Calculated results with some random noise added

Calculations on a single N atom replacing O directly beside the N_O substitutional defect in HfO2 (Pca21) with approximate HSE06 yield a thermodynamic charge transition level (+1/-2) from the valence band of 2.97 eV.

With approximate HSE06, we obtain for the Hf_Al-Mg_Al pair in theta-Al2O3 (C2/m) a transition level below conduction band (0/-1) of 0.35 eV.